ML estimates for real and hypothetical materials:

At the ML-r2SCAN level, LiAlSeS (P1, No. 1) (remark: without LO-TO splitting) shows a highest optical phonon frequency at Γ of 444 cm-1.